Surrogate-model predictions

{"formula": "rutile TiO2", "sg": "P42/mnm", "case": "Fe-on-Ti substitution neighboring a C interstitial defect (Fe_Ti–C_i)", "xc": "ML-hybrid DFT (HSE06)", "remark": "shallow levels aren't counted", "(+3/+1) CTL below the CBM [eV]": 1.14}
{"formula": "sinoite (Si2N2O)", "case": "As-on-O substitution neighboring a H interstitial defect (As_O–H_i)", "xc": "estimated hybrid DFT (HSE06)", "remark": "shallow levels aren't counted", "(+1/0) CTL above the VBM [eV]": 1.12}
{"formula": "zincblende GaSb", "case": "Cu-on-Ga substitution neighboring a N interstitial defect (Cu_Ga–N_i)", "xc": "ML-estimated hybrid DFT (HSE06)", "binding energy for neutral pair from neutral constituents (positive = bound) [eV]": 0.87}
{"formula": "ZnSe", "sg": "F-43m", "case": "interstitial Hf diffusion, zinc-blende, charge state +2", "xc": "ML-DFT (r2SCAN)", "migration barrier [eV]": 1.28}
{"formula": "wurtzite ZnO", "sg": "P63mc", "case": "Li-on-Zn substitution neighboring a Sr-on-Zn substitution (Li_Zn–Sr_Zn)", "xc": "surrogate hybrid DFT (HSE06)", "binding energy for EF at the VBM (positive = bound) [eV]": 0.33}
{"formula": "antiferrodistortive SrTiO3", "case": "N interstitial defect neighboring a N interstitial defect (N_i–N_i)", "xc": "ML-predicted hybrid DFT (HSE06)", "binding energy for N_i^{0} + N_i^{0} → (N_i–N_i)^{0} (positive = bound) [eV]": 0.68}
{"formula": "diamond-cubic Ge", "case": "Li interstitial defect neighboring a N interstitial defect (Li_i–N_i)", "xc": "estimated hybrid DFT (HSE06)", "binding energy for Li_i^{+1} + N_i^{0} → (Li_i–N_i)^{+1} (positive = bound) [eV]": 0.59}
{"formula": "wurtzite BeO", "sg": "P63mc", "case": "Na on Be's site next to interstitial Co", "xc": "estimated hybrid DFT (HSE06)", "remark": "shallow levels aren't counted", "(+2/+1) CTL above the VBM [eV]": 1.47}
{"formula": "hexagonal GaN", "case": "Si-on-Ga substitution neighboring a Cl interstitial defect (Si_Ga–Cl_i)", "xc": "ML-hybrid DFT (HSE06)", "binding energy for Si_Ga^{+1} + Cl_i^{0} → (Si_Ga–Cl_i)^{+1} (positive = bound) [eV]": 0.21}
{"formula": "m-HfO2", "case": "Ti-on-Hf substitution neighboring a Cu interstitial defect (Ti_Hf–Cu_i)", "xc": "ML-predicted hybrid DFT (HSE06)", "remark": "shallow levels aren't counted", "(+3/+2) CTL above the VBM [eV]": 0.71}
{"formula": "InGaZnO4", "sg": "P2/m", "case": "B on In's site next to Ta on Zn's site, an ordered alloy", "xc": "ML-predicted hybrid DFT (HSE06)", "remark": "shallow levels aren't counted", "(+2/+1) CTL below the CBM [eV]": 0.22}
{"formula": "Ga2O3", "sg": "C2/m", "case": "interstitial N diffusion, β-phase, charge state -1", "xc": "estimated hybrid DFT (HSE06)", "migration barrier [eV]": 1.56}
{"formula": "zincblende GaAs", "sg": "F-43m", "case": "In-on-Ga substitution neighboring a W-on-Ga substitution (In_Ga–W_Ga)", "xc": "estimated hybrid DFT (HSE06)", "remark": "shallow levels aren't counted", "(0/-1) CTL above the VBM [eV]": 1.32}
{"formula": "tetragonal GeO2", "case": "Lu-on-Ge substitution neighboring a Fe interstitial defect (Lu_Ge–Fe_i)", "xc": "ML-predicted hybrid DFT (HSE06)", "binding energy for Lu_Ge^{-1} + Fe_i^{+3} → (Lu_Ge–Fe_i)^{+2} (positive = bound) [eV]": 1.63}
{"formula": "BN", "sg": "F-43m", "case": "Si on B's site next to Sr on B's site", "xc": "estimated hybrid DFT (HSE06)", "binding energy for neutral pair from neutral constituents (positive = bound) [eV]": 4.9}
{"formula": "baddeleyite (ZrO2)", "case": "Cl-on-O substitution neighboring a Li-on-Zr substitution (Cl_O–Li_Zr)", "xc": "ML-hybrid DFT (HSE06)", "binding energy for Fermi level at the host's own trapped hole's level (positive = bound) [eV]": 1.16}
{"formula": "zinc-blende CdTe", "sg": "F-43m", "case": "Br on Te's site next to F on Te's site", "xc": "ML-hybrid DFT (HSE06)", "binding energy for Br_Te^{+1} + F_Te^{-1} → (Br_Te–F_Te)^{0} (positive = bound) [eV]": 0.59}
{"formula": "4H-SiC", "case": "F-on-C substitution neighboring a Mn interstitial defect (F_C–Mn_i)", "xc": "surrogate hybrid DFT (HSE06)", "remark": "shallow levels aren't counted", "(+3/+2) CTL above the VBM [eV]": 0.31}
{"formula": "ZnS", "sg": "F-43m", "case": "interstitial Zr diffusion, zinc-blende, charge state +2", "xc": "ML-estimated DFT (r2SCAN)", "migration barrier [eV]": 1.38}
{"formula": "2H-WSe2", "case": "As-on-Se substitution neighboring a Zn-on-W substitution (As_Se–Zn_W)", "xc": "ML-estimated hybrid DFT (HSE06)", "binding energy for As_Se^{-1} + Zn_W^{-2} → (As_Se–Zn_W)^{-3} (positive = bound) [eV]": -0.87}
{"formula": "cubic InP", "sg": "F-43m", "case": "N-on-P substitution neighboring a Te-on-P substitution (N_P–Te_P)", "xc": "estimated hybrid DFT (HSE06)", "binding energy for neutral pair from neutral constituents (positive = bound) [eV]": 0.11}
{"formula": "TiSi2", "sg": "Fddd", "case": "vacancy-assisted diffusion of substitutional Zr on Si sites, C54", "xc": "ML-predicted DFT (r2SCAN)", "migration barrier [eV]": 1.53}
{"formula": "quartz (SiO2)", "sg": "P3221", "case": "Ag-on-Si substitution neighboring a Sn-on-Si substitution (Ag_Si–Sn_Si)", "xc": "surrogate hybrid DFT (HSE06)", "binding energy for EF at the VBM (positive = bound) [eV]": 0.39}
{"formula": "Al2O3", "sg": "R-3c", "case": "vacancy-assisted diffusion of substitutional Sb on Al sites, corundum, charge state -1", "xc": "ML-DFT (r2SCAN)", "migration barrier [eV]": 2.64}
{"formula": "diamond cubic Si", "sg": "Fd-3m", "case": "interstitial Fe next to interstitial Li", "xc": "surrogate hybrid DFT (HSE06)", "remark": "shallow levels aren't counted", "(+2/+1) CTL above the VBM [eV]": 0.31}
{"formula": "Si3N4", "sg": "P63/m", "case": "interstitial Zn diffusion, β-phase, charge state 0", "xc": "ML-estimated DFT (r2SCAN)", "migration barrier [eV]": 0.12}
{"formula": "C", "sg": "Fd-3m", "case": "substitutional B neighboring a Li interstitial defect (B_C–Li_i)", "xc": "surrogate hybrid DFT (HSE06)", "binding energy for B_C^{-1} + Li_i^{+1} → (B_C–Li_i)^{0} (positive = bound) [eV]": 1.53}
{"formula": "wurtzite AlN", "case": "La-on-Al substitution neighboring a H interstitial defect (La_Al–H_i)", "xc": "ML-hybrid DFT (HSE06)", "remark": "shallow levels aren't counted", "(+1/-1) CTL above the VBM [eV]": 3.5}
{"formula": "cubic Sc2O3", "sg": "Ia-3", "case": "C-on-O substitution neighboring a Ge-on-Sc substitution (C_O–Ge_Sc)", "xc": "ML-predicted hybrid DFT (HSE06)", "binding energy for C_O^{-2} + Ge_Sc^{-1} → (C_O–Ge_Sc)^{-3} (positive = bound) [eV]": 0.39}
{"formula": "2H-MoS2", "sg": "P63/mmc", "case": "Mn-on-Mo substitution neighboring a F interstitial defect (Mn_Mo–F_i)", "xc": "ML-predicted hybrid DFT (HSE06)", "binding energy for neutral pair from neutral constituents (positive = bound) [eV]": 0.89}
{"formula": "ZnTe", "sg": "F-43m", "case": "Ge-on-Zn substitution neighboring a Ti-on-Zn substitution (Ge_Zn–Ti_Zn)", "xc": "ML-hybrid DFT (HSE06)", "remark": "shallow levels aren't counted", "(+3/+2) CTL above the VBM [eV]": 0.22}
{"formula": "CuAu-type InGaAs2", "case": "C-on-As substitution neighboring a Ca-on-Ga substitution (C_As–Ca_Ga), ordered arrangement of the alloy atoms", "xc": "surrogate hybrid DFT (HSE06)", "binding energy for EF at midgap (positive = bound) [eV]": -0.04}